ML-r2SCAN+rVV10 gives melt-quenched amorphous SiBLaOxNy (Si:B:La = 84:10:6, O:N = 18:82) (remark: a learned potential made the glass) a mass density (ρ) of 3.19 g/cm^3.

ML-r2SCAN0 gives tetragonal SnZnLi₂O₄ [I4̄m2, tetragonal] (remark: without LO-TO splitting) a highest-frequency Γ mode without LO–TO splitting of 645 1/cm.

ML-r2SCAN+U+rVV10 gives LaMnO4 [I41/amd] a bulk elastic modulus of 117 GPa.

ML-r2SCAN+rVV10 predicts that rhombohedral Be₅PoTe₄ [R3m, rhombohedral] (temperature: 300) has an isotopically pure average lattice thermal conductivity at 300 K (r2SCAN, BTE) of 63 W/mK.